Y16PdAl15O48 (space group #2) / ML-DFT-r2SCAN / predicted band gap: 0.96 eV